SrBa3O3 in Pmmn | ML-r2SCAN meta-GGA | ε″ (interband, 1 eV): 6.4